Machine-learning estimates, not calculations

B atom at an interstitial site [+1] in wurtzite AlN was studied in ML-r2SCAN, where its hopping barrier for long-range diffusion equals 1.28 eV.
The Ga_Si-Mg_C complex in 4H-SiC was studied in ML-HSE06, where its fixed-charge binding energy for Ga_Si(0) + Mg_C(+2) → Ga_Si–Mg_C(+2) equals 1.91 eV.
W substituting for Be paired with an extra, interstitial Fe atom in wurtzite BeO was studied in estimated HSE06, where its association energy for W_Be(+1) + Fe_i(+1) → W_Be–Fe_i(+2) equals 0.27 eV.
The Pd interstitial, q = +1 in BN (P63/mmc) (hexagonal) was studied in ML-predicted HSE06, where its kinetic barrier to long-range diffusion equals 0.17 eV.
Mg in place of one Al atom beside K in place of one Al atom in corundum (Al2O3) was studied in surrogate HSE06, where its binding energy of the pair in charge state +2 equals 1.04 eV.
Within surrogate HSE06, a Mn atom at an interstitial site beside substitutional P on the Hf sublattice in monoclinic HfO2 (remark: shallow levels aren't counted) is found to have a transition level above valence band (+3/+2) of 2.37 eV.
Mobile interstitial Ru in charge state +1 in zinc-blende InP was studied in ML-predicted r2SCAN, where its migration barrier equals 0.92 eV.
Within surrogate HSE06, the P_Ga-Ga_i pair in wurtzite GaN is found to have a fixed-charge binding energy (q = -1) of 2.42 eV.
Within ML-HSE06, the first-neighbour pair formed by one Cr atom in an interstitial position and an interstitial Se atom in bulk 2H-WSe2 (remark: shallow levels aren't counted) is found to have a +1/0 thermodynamic level (from VBM) of 1.22 eV.
The nearest-neighbour pair of a single N interstitial and one Ni atom in an interstitial position in monoclinic ZrO2 was studied in surrogate HSE06 (remark: shallow levels aren't counted), where its thermodynamic 0/-1 level above the valence band equals 3.31 eV.
Within estimated r2SCAN, interstitial W [+5] in SnO2 (rutile) is found to have a migration enthalpy of 1.48 eV.
Within surrogate HSE06, Sc on Si's site next to Sn on Si's site in diamond cubic Si (remark: shallow levels aren't counted) is found to have a location of ε(0/-1) above the valence band edge of 0.48 eV.